# Surrogate-model predictions (not first-principles results)

At the ML-HSE06 level, La2Mn2Ge [C2/c] shows an estimated E_gap of 0.00 eV.